formula; theory; density (d) [g/cm³]
amorphous Te-As-S-Si (25 at.% As, 9 at.% S and 7 at.% Si, balance Te); an ML model of a learned potential; 4.97
amorphous aluminum silicon strontium oxide (Al₀.₆₁Si₀.₂₁Sr₀.₁₈O₁.₅₁₅); an ML model of a learned potential; 3.06
amorphous Se-Si-As (17 at.% Si and 14 at.% As, balance Se); an ML model of a learned potential; 3.58
amorphous As-Te-Se (43 at.% Te and 13 at.% Se, balance As); an ML model of a learned potential; 5.12
amorphous La54Al31As15 oxide; an ML model of a learned potential; 5.05
amorphous silicon lanthanum aluminum oxide (Si₀.₇₂La₀.₁₄Al₀.₁₄O₁.₈₆); an ML model of a learned potential; 2.85
amorphous Si48Y27Ti25 oxynitride with 5% N; an ML model of a learned potential; 3.55
amorphous Al54Si46 oxynitride with 17% N; an ML model of a learned potential; 2.70
amorphous Si₃₃.₁Al₃.₃O₄₈.₃N₁₅.₃; an ML model of a learned potential; 2.49
amorphous Se-Ge (41 at.% Ge, balance Se); an ML model of a learned potential; 4.43
amorphous Y56Si44 oxide; an ML model of a learned potential; 4.06
amorphous Si₂₃.₉Mg₁₉.₆O₃₄.₄N₂₂; an ML model of a learned potential; 2.79
amorphous Ge28Si59Te13; an ML model of a learned potential; 4.19
amorphous La64Se26Al10 oxynitride with 35% N; an ML model of a learned potential; 5.50
amorphous La56Si36Y8 oxide; an ML model of a learned potential; 5.04
amorphous As36Y33Sr31 oxide; an ML model of a learned potential; 4.48